Predictions of a model fitted to DFT for possibly hypothetical materials

compound & symmetry & theory & result \\
\hline
orthorhombic Sr$_3$GaP$_3$ & Cmce & ML-r2SCAN+SOC & k-linear spin-splitting coefficient of the valence band 0.0000 eV Å \\
orthorhombic Zn$_2$InPS$_2$ & Imm2 & ML-r2SCAN+rVV10 & Young's modulus 86 GPa \\